Rough figures, taken from calculations and perturbed at random

approximate HSE06 predicts that P on Si moving with a neighbouring V_Si [0] in SiC in F-43m (3C, unpaired electrons: 1) has a hopping barrier for long-range diffusion (in all three dimensions) of 5.2 eV.